Estimates for ideal, clean interfaces

According to ML-estimated r²SCAN+rVV10, Mo(110) on an aluminium diboride-type YB2(10−11) substrate (remark: this method has passed no lab check, and failed one on pairs that react) has an interfacial work of separation of 3.45 J m⁻². At the ML-estimated r²SCAN+rVV10 level, a TiRe(110)/Ni3N(10-11) stack shows an interfacial work of separation of 4.85 J m⁻². According to ML-estimated r²SCAN+rVV10, a Co2B(110)/SbI3(01-12) stack (remark: this method failed a lab check: work of separation) has an interfacial work of separation of 2.12 J m⁻². At the ML-estimated r²SCAN+rVV10 level, Fm-3m RbI(100) on P4/mmm K2PdCl4(001) shows an interfacial work of separation of 0.28 J m⁻². According to ML-estimated r²SCAN+rVV10, a Cu2ZnGeSe4(101)/Sr3As4(110) stack has an interfacial work of separation of 0.98 J m⁻². At the ML-estimated r²SCAN+rVV10 level, a Ti5Al2C3(0001)/ThSiO4(110) stack (remark: this method failed a lab check: work of separation) shows an interfacial work of separation of 2.26 J m⁻². At the ML-estimated r²SCAN+rVV10 level, a Be(0001)/PtIn2(111) stack shows an interfacial work of separation of 1.71 J m⁻². According to ML-estimated r²SCAN+rVV10, I4/mmm Ba2SnO4(001) on P-3m1 Mg3Nb6O11(10-10) has an interfacial work of separation of 1.16 J m⁻². According to ML-estimated r²SCAN+rVV10, Mg(0001) on a SrO-terminated cubic perovskite-type SrTiO3(001) substrate (remark: this method failed a lab check: a work of adhesion's change between two substrates) has an interfacial work of separation of 0.68 J m⁻². At the ML-estimated r²SCAN+rVV10 level, Na(110) on TaN-ended TaN(11−21) (ε-TaN structure) (remark: this method has passed no lab check, and failed one on pairs that react) shows an interfacial work of separation of 1.19 J m⁻². At the ML-estimated r²SCAN+rVV10 level, Pm-3m VTc(110) on Cmcm ZrGe2(021) shows an interfacial work of separation of 3.47 J m⁻². At the ML-estimated r²SCAN+rVV10 level, a MoGe2(001)/KPrTe2(0001) stack (remark: this method failed a lab check: work of separation) shows an interfacial work of separation of 0.51 J m⁻². According to ML-estimated r²SCAN+rVV10, Pm-3n Cr3Si(100) on I-43d Cu15Si4(100) has an interfacial work of separation of 3.84 J m⁻². At the ML-estimated r²SCAN+rVV10 level, a ZrC(100)/BeSiN2(100) stack (remark: this method failed a lab check: work of separation) shows an interfacial work of separation of 1.79 J m⁻². According to ML-estimated r²SCAN+rVV10, Bi(0001) on a paratellurite-type TeO2(101) substrate (remark: this method failed a lab check: a work of adhesion's change between two substrates) has an interfacial work of separation of 0.27 J m⁻². According to ML-estimated r²SCAN+rVV10, R-3m Bi4Se3(0001) on R-3m RbLaO2(0001) (remark: this method failed a lab check: work of separation) has an interfacial work of separation of 0.33 J m⁻². According to ML-estimated r²SCAN+rVV10, an Ag2BaSnS4(001)/tetragonal HfO2(001) stack has an interfacial work of separation of 0.61 J m⁻². According to ML-estimated r²SCAN+rVV10, an Ir(100)/YB2(10-11) stack has an interfacial work of separation of 4.45 J m⁻². At the ML-estimated r²SCAN+rVV10 level, a NdGa2(10-11)/PrCd(100) stack shows an interfacial work of separation of 2.29 J m⁻². At the ML-estimated r²SCAN+rVV10 level, an YGe(001)/K2Te(110) stack (remark: this method failed a lab check: work of separation) shows an interfacial work of separation of 0.63 J m⁻². According to ML-estimated r²SCAN+rVV10, Hf(0001) on a ZrO2(110) (polar orthorhombic hafnia type) substrate (remark: this method failed a lab check: a work of adhesion's change between two substrates) has an interfacial work of separation of 2.41 J m⁻². At the ML-estimated r²SCAN+rVV10 level, a MoSi2(001)/Ag(100) stack shows an interfacial work of separation of 2.23 J m⁻². According to ML-estimated r²SCAN+rVV10, an Y2BiO2(101)/Ge(111) stack (remark: this method failed a lab check: work of separation) has an interfacial work of separation of 1.36 J m⁻². At the ML-estimated r²SCAN+rVV10 level, a SmRh(111)/Y2C(0001) stack shows an interfacial work of separation of 2.74 J m⁻².